These calculated values have been blurred a little, so none is exact

1. cubic diamond (carbon), Sn at a substitutional site paired with Mg at a substitutional site: approximate HSE06 hybrid DFT E_b (> 0 is attractive) for (Mg_C-Sn_C)^-2 from Mg_C^-2 + Sn_C^0 0.37 eV
2. monoclinic IGZO [P2/m, monoclinic], zinc–oxygen divacancy, an ordered alloy: approximate HSE06 hybrid DFT (remark: the host may rearrange around v_Zn(0)) E_b (> 0 is attractive) for neutral pair from neutral constituents 4.61 eV
3. quartz (silica) [P3_221, trigonal], Li in an interstitial position paired with Sn at the Si position: approximate HSE06 hybrid DFT E_b (> 0 is attractive) for neutral pair from neutral constituents 2.41 eV
4. c-silicon, P at a substitutional site paired with P at a substitutional site: approximate HSE06 hybrid DFT E_b (> 0 is attractive) for (P_Si-P_Si)^+2 from P_Si^+1 + P_Si^+1 -0.65 eV